According to ML-HSE06, Li3CaV3P2O13 (space group Cmcm) has a high-frequency dielectric constant of 3.4.
At the ML-HSE06 level, Mn2CoO5 (space group C2/c) shows a high-frequency dielectric constant of 7.5.
According to ML-HSE06, BaNa2SrLa2W2O12 (space group P321) has a high-frequency dielectric constant of 3.8.
According to ML-r²SCAN and r²SCAN+rVV10, GeS2 (space group R-3m) has a high-frequency dielectric constant of 7.4.